{"formula": "ErPt2/InP (001) contact", "xc": "ML-r²SCAN with HSE06 band edges", "remark": "this method failed a lab check; 4f levels left out", "p-type Schottky barrier [eV]": 1.13}
{"formula": "AgZn2AlS4", "sg": "I-42m, #121", "case": "substitutional Yb impurity at the Ag site", "xc": "ML-hybrid DFT (HSE06)", "remark": "further charges may be stable", "(+1/0) CTL below the CBM [eV]": 0.05}
{"formula": "amorphous In47Sn26Hf20Al7 oxide", "xc": "ML-r²SCAN with HSE06's shift", "remark": "a learned potential made the glass; this method failed a lab check", "refractive index at 633 nm": 2.050}
{"formula": "Tl2S2", "sg": "P-62m, #189", "case": "S monovacancy, at the chemical potential limit most favorable to the defect", "xc": "ML-r²SCAN+rVV10 with HSE06 band edges", "remark": "further charges may be stable", "formation energy in the -1 charge state with the Fermi level at the valence band maximum [eV]": 1.62}
{"formula": "Ba2YSbO6", "sg": "P2_1/c, #14", "case": "substitutional Se impurity at the Sb site", "xc": "ML-hybrid DFT (HSE06)", "remark": "further charges may be stable", "(+1/0) CTL below the CBM [eV]": 2.67}
{"formula": "SrMg30FeO32", "sg": "P4/mmm", "xc": "ML-r²SCAN+U", "Young's modulus E [GPa]": 288}
{"formula": "Na2NbOF5", "sg": "C2, #5", "xc": "ML-r²SCAN shifted to the HSE06 gap", "n_c(589 nm)": 1.55}
{"formula": "Ti5SiSb3", "sg": "Cmcm", "xc": "ML-DFT (r2SCAN)", "solar absorptivity of the opaque material [%]": 46.5}